Predictions of a model fitted to DFT for known or invented materials (not first-principles results).

Pt3Sn(111) on BeO(11−20) (wurtzite structure) by ML-r2SCAN+rVV10 (remark: this method failed a lab check) → work of adhesion (capped at twice the metal surface energy) 0.67 J/m^2
Ce(001)/rock salt-structured SrO(110) interface by ML-r2SCAN+rVV10 (remark: this method failed a lab check) → work of adhesion (capped at twice the metal surface energy) 1.73 J/m^2